According to ML-r2SCAN+rVV10, a film of Ca2Si(001) on V2GaC(0001) (remark: this method failed a lab check) has an ideal work of separation (W_sep) of 2.5 J/m^2.
According to ML-DFT-r2SCAN, the (010) surface of ScZrF7 (space group P21/c) has an ionisation energy of 10.3 eV.
According to ML-r2SCAN with HSE06 band edges, the AlGaN2(0001)–Pd5In3 interface (remark: this method failed a lab check) has a Schottky barrier Φ_n of 1.8 eV.
According to ML-DFT-HSE06, tetragonal Si5O4Se6 (space group #82) has an E_form of -1.4 eV per atom.
According to ML-DFT-r2SCAN, monoclinic Ag2HgS2 (space group #12) has a high-frequency dielectric constant of 6.9.
According to ML-r2SCAN+rVV10 with HSE06 band edges, C on Sb's site in Mg3Sb2 (space group P-3m1) (remark: further charges may be stable) has a (0/−) CTL above the VBM of 0.0 eV.
At the ML-HSE06 on a learned potential's paths level, vacancy-mediated Ra self-diffusion in orthorhombic RaSi2O2N2 (space group #60) (ion charge: 2, path: the easiest) shows a migration barrier of 0.8 eV.
According to ML-DFT-r2SCAN, tetragonal Pt9In7(201) surface (space group #99) has a surface formation energy of 1.1 J/m^2.
According to ML-r2SCAN+rVV10, Bi2O3-Al2O3 glass (39 mol% Al2O3, balance Bi2O3) (remark: a learned potential made the glass) has a ΔE_form of -2.0 eV per atom.
According to ML-r2SCAN+rVV10, tetragonal In2MoW3O7 (space group #115) has an estimated energy gap of 0.0 eV.
According to ML-DFT-r2SCAN, amorphous SiO2/HfO2 with an oxide layer of 75% Ac and 25% Hg (remark: a learned potential made the glass; this method failed a lab check; the HfO2 is largely crystalline) has a gate threshold voltage shift of -0.78 V.
According to ML-DFT-r2SCAN, trigonal Ce2InN2(0001) surface (space group #162) has a surface formation energy of 0.6 J/m^2.